Within ML-r2SCAN, NaIO2H2 [Cmcm] (at 300 K) is found to have a k$_{L}$ (no isotope scattering) of 1.7 W/mK.
A (110) slab of GaAu$_{3}$ [I4/mcm] was studied in ML-r2SCAN, where its work function Φ equals 4.8 eV.